Values estimated by a neural network for materials that may not exist (not calculations).

ML-DFT-r2SCAN predicts that a (100)-oriented surface of LaZn<sub>2</sub> (Fd-3m, #227) has a work function Φ of 3.1 eV.